* a-Y0.63Zr0.21Ni0.16: ML-r2SCAN (remark: a learned potential made the glass; the modulus is about 15% above a fully relaxed glass's) modulus of elasticity in tension 43.6 GPa
* a-Co0.63Zr0.16Ta0.13W0.08: ML-r2SCAN (remark: a learned potential made the glass; the modulus is about 15% above a fully relaxed glass's) modulus of elasticity in tension 142 GPa
* non-crystalline C0.52Sc0.38H0.05N0.05 (2.060 g/cc): ML-r2SCAN+rVV10 (remark: a learned potential made the glass) modulus of elasticity in tension 139 GPa
* non-crystalline Mg0.47Al0.4Zn0.13O1.2: ML-r2SCAN+rVV10 (remark: a learned potential made the glass) modulus of elasticity in tension 125 GPa
* non-crystalline silicon yttrium oxynitride (Si0.81Y0.19O1.339N0.378): ML-r2SCAN+rVV10 (remark: a learned potential made the glass) modulus of elasticity in tension 103 GPa
* non-crystalline Ga0.42Ge0.34Se0.24: ML-r2SCAN+rVV10 (remark: a learned potential made the glass) modulus of elasticity in tension 73 GPa
* non-crystalline Si0.51Zn0.42Ga0.07O1.54: ML-r2SCAN+rVV10 (remark: a learned potential made the glass) modulus of elasticity in tension 72 GPa
* amorphous Fe51Ni31B18: ML-r2SCAN (remark: a learned potential made the glass; the modulus is about 15% above a fully relaxed glass's) modulus of elasticity in tension 154 GPa
* non-crystalline Hf0.38Zn0.37Si0.25O1.63: ML-r2SCAN+rVV10 (remark: a learned potential made the glass) modulus of elasticity in tension 105 GPa
* non-crystalline germanium oxynitride (GeO1.634N0.244): ML-r2SCAN+rVV10 (remark: a learned potential made the glass) modulus of elasticity in tension 56 GPa
* amorphous Sn56Ni24Mg20 oxide: ML-r2SCAN+rVV10 (remark: a learned potential made the glass) modulus of elasticity in tension 126 GPa
* amorphous C49Si38N13 at 2.708 g/cm³: ML-r2SCAN+rVV10 (remark: a learned potential made the glass) modulus of elasticity in tension 248 GPa
* non-crystalline Ti0.48Ge0.31La0.21O1.9: ML-r2SCAN+rVV10 (remark: a learned potential made the glass) modulus of elasticity in tension 92 GPa
* non-crystalline boron hafnium aluminum oxynitride (B0.55Hf0.37Al0.08O1.026N0.44): ML-r2SCAN+rVV10 (remark: a learned potential made the glass) modulus of elasticity in tension 111 GPa
* amorphous In47W32Se21 oxide: ML-r2SCAN+rVV10 (remark: a learned potential made the glass) modulus of elasticity in tension 58 GPa
* amorphous Zr86B14: ML-r2SCAN (remark: a learned potential made the glass; the modulus is about 15% above a fully relaxed glass's) modulus of elasticity in tension 75 GPa
* amorphous Zr11Si11Te69Se9: ML-r2SCAN+rVV10 (remark: a learned potential made the glass) modulus of elasticity in tension 19.4 GPa
* non-crystalline Te0.4As0.34Se0.26: ML-r2SCAN+rVV10 (remark: a learned potential made the glass) modulus of elasticity in tension 17.3 GPa
* non-crystalline BNH (atomic ratio B:N:H = 63:8:29, 2.274 g/cc): ML-r2SCAN+rVV10 (remark: a learned potential made the glass) modulus of elasticity in tension 305 GPa
* non-crystalline Si0.74P0.2Al0.06O2.07: ML-r2SCAN+rVV10 (remark: a learned potential made the glass) modulus of elasticity in tension 63 GPa
* non-crystalline Hf0.55La0.45O1.78: ML-r2SCAN+rVV10 (remark: a learned potential made the glass) modulus of elasticity in tension 108 GPa
* Si-C-H glass (19 at.% C and 7 at.% H, balance Si, density 2.239 g/cm³): ML-r2SCAN+rVV10 (remark: a learned potential made the glass) modulus of elasticity in tension 119 GPa
* non-crystalline Se0.52Ge0.37In0.11: ML-r2SCAN+rVV10 (remark: a learned potential made the glass) modulus of elasticity in tension 30.2 GPa
* non-crystalline Sb0.38Te0.3Si0.19Ge0.13: ML-r2SCAN+rVV10 (remark: a learned potential made the glass) modulus of elasticity in tension 31.5 GPa